Neural-network predictions for materials that may not exist (not first-principles results):

* Rh(001) on a rock salt-structured NaCl(110) substrate: ML-r2SCAN+rVV10 with HSE06 band edges electron barrier 2.56 eV